Estimates, from a fitted model

For each compound: ML-estimated bandgap [eV]; ML-estimated thermal conductivity [W/(m K)]; ML-estimated modulus of compression [GPa]
Cu2.1Zn0.44Pt0.6Ge0.53Si0.43Se4 [I-4] | 1.18, 1.4, 75
LiCo1.6Mn0.4O4 | 1.05, 5.0, 130
K2GeSe3 | 2.28, 0.9, 16.5
BiSeH0.05Cl0.95 | 1.56, 0.75, 29.0
Nd7Se6Cl0.72Br8.28 | 2.64, 0.74, 41.3
Sr3Bi2TeO9 | 2.56, 1.1, 107
NaZnBiS3 | 1.69, 0.77, 34.3
BaNa2Nb2O7 [Cmcm] | 3.40, 1.6, 97
Ca0.8Zn0.2F2 | 9.73, 2.6, 82
Y0.98Dy0.02VO4 | 3.77, 9, 133
NaSbTe0.4O1.6 | 1.80, 1.3, 33.7
Zn0.06Cd0.94Se0.04Te0.96 | 1.50, 2.6, 42.0
Cs0.87Rb0.13PbI3 | 1.85, 0.24, 11.8
Sr2MgO2Cl2 | 5.61, 2.1, 67
Be2IrO4 [R-3] | 1.36, 12, 210
Cd4Sb2Br3 | 1.87, 0.74, 29.2